Surrogate-model predictions

monoclinic HfO2, Sn on Hf's site next to interstitial Mn by ML-predicted HSE06 => complex binding energy for total charge +1 0.28 eV